Estimates for ideal, clean interfaces

[estimated r²SCAN+rVV10] Pm-3m LaMg(100)/R3m BaTiO3(11-20) (remark: this method failed a lab check: work of separation): work of separation = 1.8 J/m²
[estimated r²SCAN+rVV10] I-42d AgInSe2(110) on F-43m AlSb(110): work of separation = 1.3 J/m²
[estimated r²SCAN+rVV10] P-421c Pd4Se(100)/Pm-3m ThRh3(111): work of separation = 3.7 J/m²
[estimated r²SCAN+rVV10] P63/mcm Hf5Al3N(10-10)/Fm-3m Fe3Al(100): work of separation = 3.7 J/m²
[estimated r²SCAN+rVV10] Pm-3m TaIr3(110)/P4/mbm V3B2(100): work of separation = 6 J/m²
[estimated r²SCAN+rVV10] Pm-3m TiTc(110)/F-43m YPtSb(110) (remark: this method failed a lab check: work of separation): work of separation = 2.8 J/m²
[estimated r²SCAN+rVV10] P63/mmc Co(10-11)/I41md NbAs(103): work of separation = 2.8 J/m²
[estimated r²SCAN+rVV10] P42/mnm CrO2(100) on F-43m ZnS(110) (remark: this method failed a lab check: work of separation): work of separation = 0.5 J/m²
[estimated r²SCAN+rVV10] I4/mmm NbGa3(001) on Pm-3m PbTiO3(100) (remark: this method failed a lab check: work of separation): work of separation = 2.3 J/m²
[estimated r²SCAN+rVV10] Fm-3m HfB12(110)/Fm-3m CaF2(110) (remark: this method failed a lab check: work of separation): work of separation = 1.4 J/m²
[estimated r²SCAN+rVV10] P63/mmc Ti2GaC(10-10)/Fm-3m PbTe(100) (remark: this method failed a lab check: work of separation): work of separation = 1.3 J/m²
[estimated r²SCAN+rVV10] Pmmn Cu3Sn(001)/P-6m2 WC(10-10): work of separation = 2.4 J/m²
[estimated r²SCAN+rVV10] I4/m Nb5Se4(100) on P4/nmm Ta2Se(001): work of separation = 0.3 J/m²
[estimated r²SCAN+rVV10] F-43m InSb(110) on Pnnm RuSb2(101): work of separation = 1.2 J/m²
[estimated r²SCAN+rVV10] Fm-3m TbAs(100)/Fm-3m Co(111): work of separation = 2.4 J/m²
[estimated r²SCAN+rVV10] P63/mmc Cr2AlC(10-10)/Pm-3m BaSnO3(110) (remark: this method failed a lab check: work of separation): work of separation = 1.9 J/m²
[estimated r²SCAN+rVV10] Pm-3m TaIr3(111)/P6/mmm SrAg5(0001): work of separation = 3.2 J/m²
[estimated r²SCAN+rVV10] Pm-3m ZrIr3(100)/Fd-3m SrPd2(100): work of separation = 3.5 J/m²
[estimated r²SCAN+rVV10] Pnma Ni3B(010) on Pm-3m PdCu3(110): work of separation = 4.1 J/m²
[estimated r²SCAN+rVV10] Pm-3m MgAu(100) on P63/mmc Co(10-10): work of separation = 2.7 J/m²
[estimated r²SCAN+rVV10] P6322 Ni3N(0001)/P63mc BeO(10-10) (remark: this method failed a lab check: work of separation): work of separation = 1.7 J/m²
[estimated r²SCAN+rVV10] P6/mmm ThIr5(0001)/Fm-3m Co2FeAl(111): work of separation = 4.8 J/m²
[estimated r²SCAN+rVV10] I-42d CuAlTe2(110)/Pnma LaYO3(100): work of separation = 1.4 J/m²
[estimated r²SCAN+rVV10] Im-3m W(100)/P4/mmm TiAl(001): work of separation = 5.5 J/m²
[estimated r²SCAN+rVV10] P-3m1 SrMg2Bi2(0001)/I4/mmm Ba2ZrO4(001): work of separation = 1.1 J/m²
[estimated r²SCAN+rVV10] P63/mcm Y5Si3(10-10) on Pm-3m TiRe(110): work of separation = 3.9 J/m²
[estimated r²SCAN+rVV10] I4/mmm TiGa3(101) on I41/amd ZrSiO4(110) (remark: this method failed a lab check: work of separation): work of separation = 1.2 J/m²
[estimated r²SCAN+rVV10] P4/nmm PaAs2(001)/C2/c Cu6Sn5(110): work of separation = 1.3 J/m²
[estimated r²SCAN+rVV10] Al(001)/Ta2O5(110) (remark: this method failed a lab check: a work of adhesion's change between two substrates): work of separation = 1.1 J/m²
[estimated r²SCAN+rVV10] I41/amd Sn(110)/Fm-3m Co2MnSn(110): work of separation = 2.1 J/m²
[estimated r²SCAN+rVV10] P63/mmc Re(0001)/Pbam Y4C5(110): work of separation = 3.3 J/m²
[estimated r²SCAN+rVV10] P21/m HfTe3(001) on Pm-3m LuMg(100): work of separation = 2.5 J/m²